Estimates, from a fitted model

Lu$_{0.4}$Tm$_{0.6}$ is known to have a room-temperature ML-estimated elastic constant C33 of 69 GPa.